Machine-learning estimates, not calculations

| formula | system | method | remark | E_C − ε(+3/+2) [eV] |
|---|---|---|---|---|
| quartz-type GeO2 | one S atom in place of a host O atom and the Mg-on-Ge substitution on neighbouring sites | surrogate HSE06 | shallow levels aren't counted | 4.45 |